Sr2Cd(BO3)2 [C2/m], (20-1) surface, from the bulk band edges
functional: ML-hybrid DFT (HSE06)
ionisation energy: 7.00 eV

AgCdAlTe3 [Cm], (010) surface, from the bulk band edges
functional: ML-hybrid DFT (HSE06)
ionisation energy: 5.26 eV